A fitted model's guesses for real and hypothetical materials.

1. tetragonal Rb3CrO8 [I-42m]: ML-HSE06 estimated VBM–CBM gap 3.9 eV